{"compound": "tin (Sn)", "space_group": "I41/amd", "system": "dilute-limit S incorporation", "method": "ML-r2SCAN", "solution energy relative to the elemental solute [eV]": 0.02}
{"compound": "Ba4Sn3Sb5P3", "space_group": "C2/m", "method": "ML-r2SCAN+rVV10", "ħω_p [eV]": 1.54}
{"compound": "a-Si0.53La0.28Ta0.19O1.955", "method": "ML-r2SCAN", "remark": "a learned potential made the glass", "predicted gap with tail states [eV]": 4.20}
{"compound": "In6Ni7Ti16", "space_group": "P6/m", "method": "ML-r2SCAN", "modulus of elasticity in shear [GPa]": 55}
{"compound": "Ti3N", "space_group": "P-31m", "system": "(0001) surface", "method": "ML-r2SCAN", "specific surface energy [J/m^2]": 2.45}
{"compound": "a-Si0.5La0.41B0.09O1.75", "method": "ML-r2SCAN with HSE06's shift", "remark": "a learned potential made the glass; this method failed a lab check", "predicted Tauc optical gap [eV]": 6.39}
{"compound": "AsBO3", "space_group": "P21/c", "method": "ML-r2SCAN+rVV10", "modulus of elasticity in shear [GPa]": 16.6}
{"compound": "RuZn3 contact on Si (001), with Bi segregated at the interface", "method": "ML-r2SCAN", "specific interface energy γi [J/m^2]": 0.81}